Predictions of a model fitted to DFT for known or invented materials (not simulated directly).

At the ML-DFT (r2SCAN) level, Lu2Zn4GaCu3Sn2 (space group Pmm2) shows an ω$_{p}$ of 4.56 eV.
According to ML-DFT (r2SCAN), a (100) slab of Ta-W-Ru compound Ta$_{4}$W$_{3}$Ru (space group Pmmm) has a γ$_{surf}$ of 3.13 J/m^2.
At the ML-DFT (r2SCAN) level, Ca$_{2}$HfTiN$_{4}$ (calcium hafnium titanium nitride) (space group P4mm) shows a high-frequency dielectric constant of 7.20.
According to ML-DFT (r2SCAN), TaTiAl2Cu2Pd2 (space group Fmm2) has a compression modulus of 169 GPa.
At the ML-DFT (r2SCAN) level, the barium diselenide(201) surface (space group C2/c) shows an ionization energy of 4.61 eV.
According to ML-DFT (r2SCAN), AlTa$_{3}$O$_{9}$ (aluminum tantalum oxide) (space group Cc) has an electron effective mass m* of 1.58 m_e.
At the ML-hybrid DFT (HSE06) level, a-As$_{26}$Ga$_{74}$ (remark: a learned potential made the glass) shows an estimated band gap excluding tail states of 1.89 eV.
According to ML-r²SCAN with HSE06's shift, amorphous Al65La27Zr8 oxide (remark: a learned potential made the glass; this method failed a lab check) has an estimated E$_{Tauc}$ of 5.84 eV.